# ML estimates (not simulated directly)

crystal; symmetry; case; method; remark; result
Sb4TeSe5; P21; (001) surface, from the bulk band edges; ML-DFT-HSE06; -; ionisation energy 5.37 eV
(100) Al2CTe surface; Pna21, #33; from the bulk band edges; ML-DFT-HSE06; -; ionisation energy 5.48 eV
SrCu3Lu4O12 (strontium copper lutetium oxide); P3m1, #156; -; ML-DFT-HSE06; -; predicted bandgap energy 0.18 eV
intermetallic Y4Ga2Sn5; P2/m, #10; -; ML-DFT-r2SCAN; -; formation energy per atom -0.67 eV/atom
Sc3Ba2Pd3; P63/mcm; -; ML-DFT-r2SCAN; -; bulk modulus B_0 46.1 GPa
gold(111) contact to 1L lead iodide; -; -; ML-r²SCAN+rVV10 with HSE06 band edges; this method failed a lab check; electron Schottky barrier 0.28 eV
CsHg2AlTe4 (cesium mercury aluminum telluride); P3121, #152; -; ML-DFT-r2SCAN; -; predicted bandgap energy 1.49 eV
intermetallic Zr5Ti15IrAu; P3m1, #156; -; ML-DFT-r2SCAN; -; shear modulus of elasticity 46.5 GPa
In0.6875Ga0.3125As/AlAs0.125Sb0.875 on InAs(110); -; -; ML-HSE06+SOC; this method failed a lab check; barrier height for holes going from the first layer to the second layer -0.09 eV
melt-quenched amorphous 57.1SiO2-27.9P2O5-15Al2O3 (mol%); -; -; ML-r²SCAN+rVV10; a learned potential made the glass; E-modulus 62 GPa
PtRuRhSn; F-43m; -; ML-DFT-r2SCAN; -; plasma frequency ω_p 4.40 eV
LaW on amorphous zirconia; -; -; ML-DFT-r2SCAN; a learned potential made the glass; unrelaxed work of separation 3.34 J m-2
Ni3Tc on amorphous HfO2; -; -; ML-DFT-r2SCAN; "a learned potential made the glass; this method failed a lab check"; metal gate effective work function 4.31 eV
FeAlO3 (iron aluminum oxide); Pnma, #62; neutral vacancy on the iron sublattice (VFe), Fe-rich; ML-DFT-r2SCAN; -; defect formation enthalpy ΔH_f 7.01 eV
strontium(111) on a molybdenum dioxide (100) substrate; -; -; ML-r²SCAN+rVV10; this method failed a lab check; work of separation 2.14 J m-2
orthorhombic tin sesquisulfide (001)/cubic Li2AgSb(100) interface; -; -; ML-r²SCAN+rVV10 with HSE06 band edges; -; barrier height for holes going from the film to the substrate -1.49 eV
junction between InxGa1−xAs (x = 0.875) and In0.0625Al0.25Ga0.6875As0.4375Sb0.5625 grown on InP(001); -; -; ML-HSE06+SOC; this method failed a lab check; barrier height for holes going from the first layer to the second layer -0.26 eV
junction between ZnxCd1−xSe (x = 0.125) and Al0.9375Ga0.0625As0.5Sb0.5 grown on Zn0.625Cd0.375Se(001); -; -; ML-HSE06+SOC; this method failed a lab check; barrier height for electrons going from the first layer to the second layer 1.01 eV
junction between In0.25Ga0.75As0.0625Sb0.9375 and aluminum antimonide grown on GaSb(001); -; -; ML-HSE06+SOC; this method failed a lab check; barrier height for holes going from the first layer to the second layer 0.49 eV
film of tetragonal chromium dioxide (110) on cubic Ca3BiN(100); -; -; ML-r²SCAN+rVV10 with HSE06 band edges; this method failed a lab check; electron Schottky barrier 1.26 eV
Dy(OH)2Cl; P21/m, #11; carbon replacing oxygen (CO); ML-DFT-HSE06; "further charges may be stable; 4f levels left out"; acceptor level (-1/0) above E_v 3.91 eV
melt-quenched amorphous Ge31Si6Se63; -; -; ML-r²SCAN+D3; a learned potential made the glass; ΔE_f -0.22 eV/atom
Pt2Sn3 on 6H-SiC(000-1); -; -; ML-r²SCAN with HSE06 band edges; this method failed a lab check; electron Schottky barrier 1.05 eV
(110) intermetallic Mg2ZnGa surface; P4/mmm, #123; -; ML-DFT-r2SCAN; -; work function φ 3.90 eV
(110) Rb2TaSBr5 surface; I4mm, #107; from the bulk band edges; ML-r²SCAN+rVV10; -; ionisation energy 6.36 eV
C2/m PaOBr3(001) on Fm-3m Cu(110), fit 4; -; -; ML-r²SCAN+rVV10; this method failed a lab check; work of separation 0.73 J m-2
Pb3Ag on amorphous silica; -; -; ML-DFT-r2SCAN; "a learned potential made the glass; this method failed a lab check"; metal gate effective work function 3.88 eV
Fm-3m CdF2(110) on I4/mmm Sr2TiO4(001), fit 2; -; -; ML-r²SCAN+rVV10; this method failed a lab check; work of separation 1.39 J m-2
rhenium(0001) on a molybdenum disilicide (001) substrate; -; -; ML-r²SCAN+rVV10; this method failed a lab check; work of separation 4.68 J m-2
BaHf(BO3)2; R-3c, #167; nitrogen replacing oxygen (NO), in the growth that favours it most; ML-r²SCAN with HSE06 band edges; further charges may be stable; formation energy (E_F = E_g/2) 1.67 eV
ruthenium aluminide (110) on a corundum-structured indium oxide (0001) substrate; -; -; ML-r²SCAN+rVV10 with HSE06 band edges; -; electron Schottky barrier -0.53 eV
junction between lead hafnate and CaZrxTi1−xO3 (x = 0.75) grown on Ba0.5Ca0.5HfO3(001); -; -; an ML model of a dielectric-dependent hybrid+SOC; this method failed a lab check; barrier height for electrons going from the first layer to the second layer 0.36 eV